## RbReF₈ (No. 129)
ML-r²SCAN+SOC results
valence spin splitting: 0.00 meV

## LiZrTeS₂ (No. 4)
ML-r²SCAN+SOC results
valence spin splitting: 6.65 meV

## Ba₂CdWO₆ (No. 225)
ML-r²SCAN+SOC results
valence spin splitting: 0.00 meV

## NaCdBS3 (Cc)
ML-r²SCAN+SOC results
valence spin splitting: 2.02 meV

## Tl3Ga9O2Te13 (P-6)
ML-r²SCAN+SOC results
valence spin splitting: 0.51 meV

## ordered Hg₀.₅Cd₀.₅S (No. 33)
ML-r²SCAN+SOC results
valence spin splitting: 0.12 meV

## CaSiP2 (C2/c)
ML-r²SCAN+SOC results
valence spin splitting: 0.00 meV

## Fr₃CeF₇ (No. 8)
ML-r²SCAN+SOC results
valence spin splitting: 11.64 meV

## La₂H₂₄Cd₂N₂₂O₈ (No. 2)
ML-r²SCAN+SOC results
valence spin splitting: 0.00 meV

## K₃Ca₂MgF₉ (No. 164)
ML-r²SCAN+SOC results
valence spin splitting: 0.00 meV

## Ba₃Ce₂O₇ (No. 139)
ML-r²SCAN+SOC results
valence spin splitting: 0.00 meV

## Mn₂NiF₆ (No. 71)
ML-r²SCAN+SOC results
valence spin splitting: 0.00 meV

## RaNb2V2O11 (R-3m)
ML-r²SCAN+SOC results
valence spin splitting: 0.00 meV

## CaPt(PO₄)₂ (No. 147)
ML-r²SCAN+SOC results
valence spin splitting: 0.00 meV

## Zr₃Ni₄Bi₂Sb₂ (No. 121)
ML-r²SCAN+SOC results
valence spin splitting: 21.94 meV

## Al₂TeS₂ (No. 109)
ML-r²SCAN+SOC results
valence spin splitting: 1.31 meV

## CaZn(TeO₃)₂ (No. 15)
ML-r²SCAN+SOC results
valence spin splitting: 0.00 meV

## Cs₂Zr₈Ag₂CCl₂₄ (No. 9)
ML-r²SCAN+SOC results
valence spin splitting: 0.42 meV

## CuC₅N₂H₅I (No. 2)
ML-r²SCAN+SOC results
valence spin splitting: 0.01 meV

## C₄H₄CuIN₂Ti (No. 2)
ML-r²SCAN+SOC results
valence spin splitting: 0.00 meV

## Rb₂Ag₂HfSe₄ (No. 21)
ML-r²SCAN+SOC results
valence spin splitting: 14.60 meV

## C₁₄H₁₄AgN₅O₃ (No. 13)
ML-r²SCAN+SOC results
valence spin splitting: 0.00 meV

## Na₂CaPd₂Se₆ (No. 69)
ML-r²SCAN+SOC results
valence spin splitting: 0.00 meV

## Na₄Be₃(PO₄)₃F (No. 218)
ML-r²SCAN+SOC results
valence spin splitting: 0.00 meV

## CoTeO₃ (No. 61)
ML-r²SCAN+SOC results
valence spin splitting: 0.00 meV

## Y₂(SiN₂)₃ (No. 155)
ML-r²SCAN+SOC results
valence spin splitting: 0.14 meV

## ZrSn₁₅S₃₂ (No. 166)
ML-r²SCAN+SOC results
valence spin splitting: 0.00 meV

## Ba2LaSmSc2O8 (P21/c)
ML-r²SCAN+SOC results
valence spin splitting: 0.00 meV

## Cs3U2In3Si3O18 (P213)
ML-r²SCAN+SOC results
valence spin splitting: 1.80 meV

## CaGa₂SnO₆ (No. 146)
ML-r²SCAN+SOC results
valence spin splitting: 9.78 meV

## CeH₂CP₂O₆ (No. 12)
ML-r²SCAN+SOC results
valence spin splitting: 0.00 meV

## NaBiZr₂O₆ (No. 44)
ML-r²SCAN+SOC results
valence spin splitting: 4.93 meV